ML-r2SCAN+rVV10 gives K2Te (111)/WS2 (0001) (remark: this method failed a lab check) an interfacial work of separation of 0.2 J/m^2.

ML-r2SCAN+U predicts that RaVSi2O7 [I4/mmm] has a K0 of 99 GPa.